Machine-learning estimates, not calculations

InP in F-43m, W in interstitial configuration [+1], zinc-blende by estimated HSE06 => energy barrier for diffusion (excluding formation) 1.16 eV
CaF2 in Fm-3m, migration of interstitial Ba, fluorite-type, charge +2 by ML-r2SCAN => migration barrier 1.86 eV
CoSi2 in Fm-3m, Sc migration by the vacancy mechanism, fluorite-type, on Si's site, paired with a vacancy of Si by ML-r2SCAN => kinetic barrier to long-range diffusion 2.03 eV
bulk 2H-MoS2, interstitially diffusing O [-2] by ML-estimated r2SCAN => migration barrier 1.61 eV
GaP, interstitially diffusing B, q = +3, zinc-blende by surrogate HSE06 => migration barrier 1.31 eV
ZrN, Pt_N with a neighbouring V_N, rock-salt by ML-estimated r2SCAN => migration barrier 3.84 eV
BeO in P63mc, Se migration by the interstitial mechanism, wurtzite, charge +2 by ML-r2SCAN => activation energy for migration 2.06 eV
La2O3 in P-3m1, Cl on the O site paired with a O vacancy carrying total charge +3, hexagonal by ML-estimated r2SCAN => diffusion barrier 1.42 eV